{"formula": "ReTa12", "sg": "R-3m", "xc": "ML-r2SCAN", "lowest free-carrier plasma energy [eV]": 2.30}
{"formula": "Au2Ag3CuSe2S", "sg": "R-3m", "xc": "ML-r2SCAN", "lowest free-carrier plasma energy [eV]": 1.18}